the Ba-Cu-Ag compound Ba$_{8}$CuAg$_{2}$ (space group C2/m) was studied in ML-r²SCAN+rVV10, where its spin polarisation at the Fermi level equals 3 %.
melt-quenched amorphous Te-S-Hf (27 at.% S and 15 at.% Hf, balance Te) was studied in ML-r²SCAN+rVV10 (remark: a learned potential made the glass), where its average nearest-neighbor bond length equals 2.631 Å.
Within ML-HSE06, Tl$_{6}$Ge$_{3}$Se$_{10}$S (space group P1) is found to have a predicted E$_{g}$ (direct) of 1.87 eV.
cubic calcium sulfide (100)/fcc gold(100) was studied in ML-r²SCAN+rVV10, where its shortest nearest-neighbor distance across the interface equals 2.63 Å.
Within ML-r²SCAN+rVV10, hexagonal vanadium diboride (10$\bar{1}$1)/cubic TiRu(100) is found to have a work function of the film minus that of the substrate of 0.73 eV.
the Ni-Pt-Al compound NiPt$_{3}$Al$_{6}$ (space group P$\bar{3}$m1) was studied in ML-r2SCAN, where its root mean square (RMS) electron velocity on the Fermi surface equals 8.8 ×10⁵ m/s.
BiBO$_{3}$ (space group Pnma) was studied in ML-r²SCAN shifted to the HSE06 gap + spin-orbit coupling, where its predicted absorption threshold measured from the band-gap energy equals 0.197 eV.
Ca2RhPtN (space group P4/mmm) was studied in ML-r2SCAN, where its N(E$_{F}$) including spin-orbit coupling equals 0.307 per eV per atom.
the Ba-Pt-Sn compound Ba$_{2}$PtSn$_{2}$ (space group C2/m) was studied in ML-r²SCAN+rVV10, where its mean atomic volume equals 32.6 Å³ per atom.
Within ML-r²SCAN+rVV10 with HSE06 band edges, fluorite-type PtIn$_{2}$(111)/cubic germanium(100) (remark: this method failed a lab check) is found to have a p-type barrier height of -0.04 eV.
CaAsF$_{5}$ (space group C2/c) was studied in ML-r²SCAN shifted to the HSE06 gap, where its Abbe number V$_{d}$ equals 53.0.
Y$_{2}$Se$_{2}$Ga$_{3}$ (space group Cmcm) was studied in ML-r2SCAN, where its ħω_p (intraband, unscreened) equals 3.04 eV.